Machine-learned estimates follow: all values approximate what the named method would give, and none is a calculation or measurement. Some random noise has been added.

Note that the estimated r2SCAN best-site segregation energy (interface minus semiconductor interior) for ScGe (CrB type) on Si (110) with Sc at an interstitial site at the interface (remark: an idealized interface) is -2.65 eV.
The estimated HSE06 result for the binding energy (positive if they attract) (between neutral defects) of Hf_i-Sr_Ge in zinc-blende SiGe (F-43m, an ordered alloy) is about 3.0 eV.
This section concerns Pt3Sn (111) on O-terminated PdCoO2 (0001) with a sheet density of 9.0e14 Al atoms per cm² trapped beneath the film (remark: this method has passed no lab check, and failed one on pairs that react), whose impurity-modified work of separation in estimated r2SCAN+rVV10 is about 4.70 J/m2.
Modelling an extra Al atom between lattice sites placed at the LaGe-on-SiGe (110) interface (remark: an idealized interface) with estimated r2SCAN, one finds that the segregation energy (dopant energy at the best interface site minus that inside the semiconductor) is -3.30 eV.
For substitutional Bi on the Si site at the buried interface of La (fcc)-covered Si (001) (remark: an idealized interface), the estimated r2SCAN interface segregation energy (referenced to the dopant inside the semiconductor, negative if the best interface site attracts it) is about -2.0 eV.
Within the estimated HSE06 approximation, the Eb for neutral pair from neutral constituents (positive means attraction) for a defect pair of arsenic at the cadmium position and aluminum at the cadmium position in zinc blende CdTe (F-43m) takes the value about 0.71 eV.
In the case of an overlayer of Bi (0001) on YVO4 (100) with 4.5 atoms/nm² of B at the buried interface (remark: this method failed a lab check: a work of adhesion's change between two substrates), the relaxed work of adhesion from estimated r2SCAN+rVV10 is 0.48 J/m2.
When hafnium incorporated on the aluminum sublattice complexed with zinc in an interstitial position in corundum (alumina) is treated with estimated HSE06, the binding energy (positive if they attract) (between neutral defects) is about -0.3 eV.
The estimated HSE06 functional places the neutral-pair binding energy for a pair of adjacent defects in single-layer MoS2 comprising the Al_Mo substitutional defect and a single vanadium adatom at 2.6 eV.
The entry for a pair made of the Si vacancy and interstitial Cr (V_Si–Cr_i) in zinc-blende Si0.5Ge0.5 (F-43m, modeled as an ordered alloy) records the estimated HSE06 complex binding energy (> 0 is attractive) for neutral pair from neutral constituents as 2.70 eV.
The short answer is that the estimated HSE06 binding energy Eb (neutral defects, positive = bound) for nitrogen in an interstitial position paired with the zinc vacancy in zincblende zinc sulphide (F-43m) is 2.2 eV.
The table lists the estimated r2SCAN dopant segregation energy for substitutional Sb at the plane of contact between Yb and Si (001) (remark: an idealized interface) as about -1.39 eV.
